Approximate values from a learned model (not calculations)

melt-quenched amorphous P₂₉Al₁.₅O₅₉.₁N₁₀.₄
functional: ML-r2SCAN+rVV10
remark: a learned potential made the glass
average distance between bonded atoms: 1.626 Å

amorphous Co86Ta7N7
functional: ML-DFT-r2SCAN
remark: a learned potential made the glass
average distance between bonded atoms: 2.505 Å

melt-quenched amorphous germanium-tellurium (8 at.% Ge and 92 at.% Te)
functional: ML-r2SCAN+rVV10
remark: a learned potential made the glass
average distance between bonded atoms: 2.800 Å

amorphous Pt73La27 oxynitride with 29% N
functional: ML-r2SCAN+rVV10
remark: a learned potential made the glass
average distance between bonded atoms: 2.304 Å

melt-quenched amorphous Zr-Ti-B-Hf-O (cation ratio Zr:Ti:B:Hf = 50:23:15:12)
functional: ML-r2SCAN+rVV10
remark: a learned potential made the glass
average distance between bonded atoms: 2.033 Å

melt-quenched amorphous Ta-Ba-O (cation ratio Ta:Ba = 51:49)
functional: ML-r2SCAN+rVV10
remark: a learned potential made the glass
average distance between bonded atoms: 2.430 Å

amorphous C39N26Si20B15 at 2.898 g/cm³
functional: ML-r2SCAN+rVV10
remark: a learned potential made the glass
average distance between bonded atoms: 1.641 Å

melt-quenched amorphous Sn-W-In-O (cation ratio Sn:W:In = 63:25:12)
functional: ML-r2SCAN+rVV10
remark: a learned potential made the glass
average distance between bonded atoms: 2.025 Å

melt-quenched amorphous Ba-Si-O (cation ratio Ba:Si = 51:49)
functional: ML-r2SCAN+rVV10
remark: a learned potential made the glass
average distance between bonded atoms: 2.392 Å

amorphous zirconium-tantalum-niobium-boron (78 at.% Zr, 7 at.% Ta, 6 at.% Nb and 9 at.% B)
functional: ML-DFT-r2SCAN
remark: a learned potential made the glass
average distance between bonded atoms: 3.108 Å

amorphous P41Ba29Ti19Si11 oxide
functional: ML-r2SCAN+rVV10
remark: a learned potential made the glass
average distance between bonded atoms: 2.178 Å

melt-quenched amorphous Zn-W-Ge-O (cation ratio Zn:W:Ge = 56:27:17)
functional: ML-r2SCAN+rVV10
remark: a learned potential made the glass
average distance between bonded atoms: 1.907 Å

melt-quenched amorphous aluminum-silicon-nitrogen (30 at.% Al, 18 at.% Si and 52 at.% N, ρ = 2.698 g/cm³)
functional: ML-r2SCAN+rVV10
remark: a learned potential made the glass
average distance between bonded atoms: 1.775 Å

non-crystalline Si0.7B0.15Al0.15O0.944N0.604
functional: ML-r2SCAN+rVV10
remark: a learned potential made the glass
average distance between bonded atoms: 1.666 Å

amorphous cobalt-tungsten-zirconium (71 at.% Co, 17 at.% W and 12 at.% Zr)
functional: ML-DFT-r2SCAN
remark: a learned potential made the glass
average distance between bonded atoms: 2.647 Å

melt-quenched amorphous Hf-Al-Zr-Y-O (cation ratio Hf:Al:Zr:Y = 51:28:17:4)
functional: ML-r2SCAN+rVV10
remark: a learned potential made the glass
average distance between bonded atoms: 2.057 Å

melt-quenched amorphous Si₂₈.₁Al₉.₂B₄.₆O₂₀.₃N₃₇.₇
functional: ML-r2SCAN+rVV10
remark: a learned potential made the glass
average distance between bonded atoms: 1.718 Å

melt-quenched amorphous Te-Nb-W-O (cation ratio Te:Nb:W = 69:18:13)
functional: ML-r2SCAN+rVV10
remark: a learned potential made the glass
average distance between bonded atoms: 1.957 Å

amorphous W49Hf22Si17Fe12 oxynitride with 50% N
functional: ML-r2SCAN+rVV10
remark: a learned potential made the glass
average distance between bonded atoms: 2.026 Å

amorphous Sb74Si3Te15S8
functional: ML-r2SCAN+rVV10
remark: a learned potential made the glass
average distance between bonded atoms: 2.840 Å

melt-quenched amorphous Zn-In-Ga-Sn-O (cation ratio Zn:In:Ga:Sn = 44:31:20:5)
functional: ML-r2SCAN+rVV10
remark: a learned potential made the glass
average distance between bonded atoms: 2.035 Å

melt-quenched amorphous antimony-tellurium (9 at.% Sb and 91 at.% Te)
functional: ML-r2SCAN+rVV10
remark: a learned potential made the glass
average distance between bonded atoms: 2.877 Å

amorphous W66Si30Al4
functional: ML-DFT-r2SCAN
remark: a learned potential made the glass
average distance between bonded atoms: 2.789 Å

melt-quenched amorphous (Al₀.₅₈Ga₀.₄₂)₂O₃
functional: ML-r2SCAN+rVV10
remark: a learned potential made the glass
average distance between bonded atoms: 1.845 Å